ML estimates for real and hypothetical materials

With ML-r2SCAN, we obtain for CoF6Fe2H3 (No. 10) (remark: without LO-TO splitting) a highest Γ-point phonon frequency of 2460 1/cm.
With ML-PBEsol + SOC, we obtain for CNb5Sb3 (No. 193) an intrinsic resistivity at 300 K of 95 micro-ohm cm.
Calculations on crystalline Zr3HfN4 on amorphous HfO2 with 4.5 O/nm² between them with ML-r2SCAN (remark: a learned potential made the glass) yield a W_sep (unrelaxed) of 4.85 J m⁻².
With ML-r2SCAN, we obtain for the tin–rhodium anti-site defect pair in Rh4SbSn (No. 63) (charge: 0) an energy cost of swapping two nearby atoms of 1.99 eV.
Calculations on amorphous HfSiO4 covered by crystalline WZrN2, with 7 O/nm² at the interface with ML-r2SCAN (remark: a learned potential made the glass; this method failed a lab check) yield an effective work function (EWF) of 4.89 eV.
With ML-r2SCAN, we obtain for As2Ba2Mg (No. 147) an ε_elec from r2SCAN of 7.90.
With ML-r2SCAN+rVV10, we obtain for Ta(110) on NbO(110) (niobium monoxide structure) (remark: this method failed a lab check) a reversible work per unit area to separate the interface into two free surfaces of 3.87 J m⁻².
With ML-r2SCAN, we obtain for an isolated As solute atom in Pd a solution enthalpy referenced to the pure solute element of -0.95 eV.
With ML-r2SCAN, we obtain for the I impurity in Ag at T = 600 K a GB segregation free energy of -0.63 eV.
Calculations on Sb2Ti8W (No. 71) with ML-r2SCAN yield an estimated electronic band gap of 0.00 eV.
With ML-r2SCAN+rVV10, we obtain for Bi4GaY5 (No. 71) a B_0 of 61 GPa.
With ML-r2SCAN+rVV10, we obtain for RbTe2Y (No. 198) (remark: without LO-TO splitting) a highest Γ-point phonon frequency of 166 1/cm.
With ML-r2SCAN, we obtain for amorphous Si0.78Y0.22O0.565N0.883 (remark: a learned potential made the glass) a static dielectric constant of 10.3.
Calculations on a neutral C vacancy defect (Vac_C) in C2NbSc (No. 166) (C-rich chemical potentials) with ML-r2SCAN yield a formation energy of 0.32 eV.
With ML-r2SCAN+rVV10, we obtain for CoSc2Th (No. 62) a G-modulus of 28.8 GPa.
With ML-r2SCAN on a learned potential's paths, we obtain for Se migration by the interstitial mechanism in Se8BiSi7 (F-43m) (charge: 3, path: the easiest) an activation energy for migration of 0.63 eV.
Calculations on In0.875Al0.125P/In0.4375Al0.125Ga0.4375As on GaSb(001) with ML-HSE06 + SOC (remark: this method failed a lab check) yield an E_c(In0.4375Al0.125Ga0.4375As) - E_c(In0.875Al0.125P) of -0.36 eV.
Calculations on K3VSe4 (I-42d) with ML-r2SCAN+rVV10 yield an E_form of -1.21 eV/atom.
Calculations on FrNO8S2 (No. 147) with ML-r2SCAN+U yield an electron effective mass of 11.8 mₑ.
Calculations on a W5Si3 contact to α-Ga2O3 (0001) with ML-r2SCAN yield an interfacial energy of 0.54 J m⁻².
With ML-r2SCAN with hybrid band edges, we obtain for an amorphous Ga0.9Lu0.1O1.5/4H-SiC gate stack (remark: a learned potential made the glass; this method failed a lab check) an electron barrier height of -0.89 eV.
With ML-HSE06, we obtain for a Be atom occupying an Al lattice site (Be_Al) in AlO4P (No. 152) (remark: further charges may be stable) an ε(0/-) − E_v of 1.29 eV.
Calculations on Mo2C (101) (Pbcn)/BaH2 (100) (Pnma) with ML-r2SCAN+rVV10 with HSE06 band edges (remark: this method failed a lab check) yield a barrier height Φ_Bn of 1.25 eV.
With ML-r2SCAN with HSE06 band edges, we obtain for a Nb atom occupying a Hf lattice site (Nb_Hf) in BaHf2O5 (No. 12) (under the most favorable growth conditions for the defect) (remark: further charges may be stable) a formation energy with the Fermi level at midgap of 0.02 eV.
Calculations on a (01-12)-oriented Ca3FeNb2O9 surface (No. 164) with ML-r2SCAN yield an ionization energy of 3.20 eV.
Calculations on a N atom occupying a Te lattice site (N_Te) in BiIn3LuSbTe9 (No. 149) with ML-r2SCAN+rVV10 with HSE06 band edges (remark: further charges may be stable) yield an ε(0/-) − E_v of 0.04 eV.
With ML-r2SCAN, we obtain for Be9Si15N26 (P-42m) (at 300 K) a lattice contribution to thermal conductivity in the isotopically pure limit of 133 W/(m·K).
Calculations on Ag2CoF6Mg (No. 14) with ML-r2SCAN+U yield a G-modulus of 30.3 GPa.
With ML-r2SCAN+rVV10 on a learned potential's paths, we obtain for Be diffusion via vacancies in BeSc2Se4 (No. 227) (ion charge: 1, path: the easiest) an activation energy for migration of 1.22 eV.
With ML-r2SCAN+rVV10 with HSE06 band edges, we obtain for 1L-ZrS2 supported on Cr (100) (remark: this method failed a lab check) a barrier height Φ_Bn of 0.74 eV.
Calculations on 1L-GaTe supported on NiAl (110) with ML-r2SCAN+rVV10 yield a W_ad (unrelaxed) of 0.54 J m⁻².
With ML-r2SCAN, we obtain for PtSr on amorphous HfO2 (remark: a learned potential made the glass; this method failed a lab check) an effective work function (EWF) of 3.39 eV.